Neural-network predictions for possibly hypothetical materials (not simulated directly):

[ML-HSE06] ZnCuRaF₆ in Imma, no. 74: optical permittivity ε_opt = 2.36
[ML-r²SCAN+rVV10 with HSE06 band edges] WC (101̄0) [P6̄m2]/CaZnF₄ (101) [I4₁/a] stack (remark: this method failed a lab check): Schottky barrier height for electrons = 3.97 eV